Properties predicted by machine learning for known or invented materials (not first-principles results):

Task: estimate the ML-DFT (r2SCAN) result for a crystalline Zr3PtN4 electrode on ZrO2 (remark: a learned potential made the glass).
Answer: unrelaxed W_ad 2.64 J/m2

Q: What does ML-DFT (r2SCAN) give for a Ti3V electrode on HfO2, with 7 O/nm² at the interface (remark: a learned potential made the glass)?
A: The unrelaxed W_ad is 3.39 J/m2.

Task: estimate the ML-DFT (r2SCAN) result for a Pt3Re electrode on ZrO2 (remark: a learned potential made the glass).
Answer: unrelaxed W_ad 1.72 J/m2

Task: estimate the ML-DFT (r2SCAN) result for a SbW electrode on Al2O3, with 2 O/nm² at the interface (remark: a learned potential made the glass).
Answer: unrelaxed W_ad 0.91 J/m2